Estimated by a model fitted to DFT

{"formula": "P42/mnm TaO2(100) on Fm-3m Na2O(111)", "xc": "surrogate r2SCAN+rVV10", "remark": "this method failed a lab check: work of separation", "W_sep [J/m²]": 0.43}
{"formula": "monoclinic As2Se3(010)/rhombohedral RbYS2(10-14) stack", "xc": "surrogate r2SCAN+rVV10", "W_sep [J/m²]": 0.37}
{"formula": "cubic YH2(110)/corundum-type Mg4Nb2O9(0001) stack", "xc": "surrogate r2SCAN+rVV10", "remark": "this method failed a lab check: work of separation", "W_sep [J/m²]": 1.45}
{"formula": "cubic MgAu(100)/orthorhombic PdGe(111) stack", "xc": "surrogate r2SCAN+rVV10", "W_sep [J/m²]": 2.39}
{"formula": "C49 ZrSi2(010)/tetragonal FePt(100) stack", "xc": "surrogate r2SCAN+rVV10", "W_sep [J/m²]": 4.37}
{"formula": "tetragonal SrNb4O6(001)/bcc Li(110) stack", "xc": "surrogate r2SCAN+rVV10", "W_sep [J/m²]": 1.51}
{"formula": "rock-salt NaI(110)/tetragonal ZnF2(100) stack", "xc": "surrogate r2SCAN+rVV10", "W_sep [J/m²]": 0.64}
{"formula": "I4/mcm Ir3Si(001) on P4/mmm FePt(001)", "xc": "surrogate r2SCAN+rVV10", "W_sep [J/m²]": 6.4}
{"formula": "tetragonal AgLaOS(102)/cubic AlAs(100) stack", "xc": "surrogate r2SCAN+rVV10", "W_sep [J/m²]": 1.65}
{"formula": "orthorhombic PtGe(101)/cubic PbTe(110) stack", "xc": "surrogate r2SCAN+rVV10", "remark": "this method failed a lab check: work of separation", "W_sep [J/m²]": 1.06}
{"formula": "monoclinic BiSe2(100)/tetragonal AgLaOS(001) stack", "xc": "surrogate r2SCAN+rVV10", "W_sep [J/m²]": 0.99}
{"formula": "trigonal PtSe2(0001)/orthorhombic Ir2Si(100) stack", "xc": "surrogate r2SCAN+rVV10", "W_sep [J/m²]": 1.76}
{"formula": "hexagonal Mg(0001)/orthorhombic BaCl2(001) stack", "xc": "surrogate r2SCAN+rVV10", "remark": "this method failed a lab check: work of separation", "W_sep [J/m²]": 0.32}
{"formula": "L12 NbIr3(111)/monoclinic MoO2(10-1) stack", "xc": "surrogate r2SCAN+rVV10", "W_sep [J/m²]": 2.68}
{"formula": "cubic K2PdCl6(111)/hexagonal BN(0001) stack", "xc": "surrogate r2SCAN+rVV10", "W_sep [J/m²]": 0.32}
{"formula": "Pnma ZrPtGe(101) on Fm-3m PaAs(100)", "xc": "surrogate r2SCAN+rVV10", "W_sep [J/m²]": 2.13}